Learned estimates of DFT results for possibly hypothetical materials (not simulated directly).

* Sr₂La₂O₅ [#42], point defect Sr_La: ML-r2SCAN with HSE06 band edges (remark: further charges may be stable) charge-state transition level (0/-1) referenced to the VBM 0.83 eV
* SiC [#186], point defect Al_Si: ML-HSE06 (remark: further charges may be stable) charge-state transition level (0/-1) referenced to the VBM 0.28 eV